Note: every value here is a machine-learned estimate of the named method's result; none was calculated or measured. Some random noise has been added.

The segregation energy per dopant atom for substitutional N on the Si site at the junction of TaV2 (relaxed from COD 1527465) and Si(110) (remark: an idealized interface), according to surrogate r2SCAN, is -2.4 eV.
With the surrogate HSE06 functional, the defect-pair binding energy for one Fe atom in an interstitial position in the first coordination shell of substitutional Ba on the Si site in SiGe (remark: all defects neutral) works out to 2.3 eV.
The surrogate HSE06 prediction for the pairing energy (isolated neutral defects minus neutral pair, positive if bound) of a complex of a single Na interstitial and substitutional Fe at nearest-neighbour separation in Si is 1.5 eV.
When a single H atom replacing F and Mo at an interstitial site side by side in fluorite CaF2 is treated with surrogate HSE06, the binding energy (neutral pair relative to its separate neutral parts, positive if bound) is about 4.4 eV.
When a layer of Ru(0001) on a substrate of B-ended NbB2(0001) (aluminium diboride structure) with 3.4e14 N atoms per square centimetre sandwiched between them (remark: not checked against measurements) is treated with surrogate r2SCAN, the relaxed work of adhesion is 2.55 J/m2.
The surrogate r2SCAN+rVV10 data give the work of separation (relaxed separated slabs minus the joined interface, per unit area, with the impurity on its preferred side) for an interface holding an amount of Cr equivalent to 1/4 ML between NiAl(110) and WB(110) (α-MoB structure) (remark: this method has passed no lab check, and failed one on pairs that react) as 3.68 J/m2.
The entry for a pair of adjacent defects in SiGe comprising the N-on-Ge substitution and an interstitial Pd atom (remark: all defects neutral) records the surrogate HSE06 defect-defect binding energy as 1.67 eV.
The predicted interfacial work of separation for the Sr(111)/N-ended ε-Fe2N-type Ta2N(-12-11) interface after the addition of F at 1.57 monolayer coverage (remark: this method has passed no lab check, and failed one on pairs that react), using surrogate r2SCAN+rVV10, is 1.2 J/m2.
For the Rh(111)/TiO2(101) (rutile structure) interface with 4.0e14 atoms/cm² of H (remark: this method failed a lab check: a work of adhesion's change between two substrates), surrogate r2SCAN+rVV10 gives the work of adhesion (energy per area to part the interface into relaxed surfaces, leaving the impurity where the energy is lower) as 1.2 J/m2.
Applied to a vacancy with four N on neighbouring lattice sites in silicon (remark: all defects neutral), surrogate HSE06 gives the total vacancy-dopant binding energy as 10.4 eV.
For Pt(001) bonded to SrHfO3(001) (orthorhombic perovskite structure) with a sheet density of 7.4e14 Mn atoms per cm² in between (remark: this method failed a lab check: a work of adhesion's change between two substrates), surrogate r2SCAN+rVV10 gives the relaxed separation work (lower of the values for leaving the impurity on the film or on the substrate) as 1.86 J/m².
The surrogate HSE06 number for the binding energy of the added interstitial of an interstitial Al atom attached to the vacancy-dopant cluster P3V in Ge (remark: all defects neutral) is 4.8 eV.
For the 1NN complex of a single Mg atom replacing Ge with one Ga atom in place of a host Ge atom in SiGe, ordered as zinc blende (the real alloy is random), we find the surrogate HSE06 pair stabilization energy (energy saved by combining two neutral defects into a neutral complex) to be 1.0 eV.
What does surrogate r2SCAN give for the relaxed work of adhesion of an overlayer of Rh(111) on Si-ended La2SiO5(010) (X1 oxyorthosilicate structure) with 8.1 atoms/nm² of Mn at the buried interface (remark: not checked against measurements)? about 1.2 J/m2.
The surrogate HSE06 binding energy (separated minus paired, all defects neutral) for a defect pair in monolayer MoS2 with the P-on-S substitution next to Ca on the Mo sublattice is 1.0 eV.
